ML estimates.

- thallium manganese oxide Tl2Mn5O11 (#11), (100) surface plane: ML-r²SCAN+U+rVV10 VBM depth below vacuum 5.19 eV
- RbAl(TeO4)2(10-12) (#147): ML-r2SCAN VBM depth below vacuum 7.35 eV
- beryllium zinc mercury sulfide BeZn3HgS5 (#2), (10-1) surface plane: ML-r²SCAN+rVV10 VBM depth below vacuum 6.32 eV
- magnesium mercury selenide Mg3HgSe4 (#215), (210) surface plane: ML-r²SCAN+rVV10 VBM depth below vacuum 5.89 eV